barium zirconate (BaZrO3) [I4/mcm, tetragonal], zirconium-site niobium (Nb_Zr)
functional: ML-HSE06
remark: further charges may be stable
transition level above valence band (0/-1): 4.33 eV

Fr2NaYF6 (francium sodium yttrium fluoride) [P-3, trigonal]
functional: ML-r2SCAN
hole mass: 15.5 m_e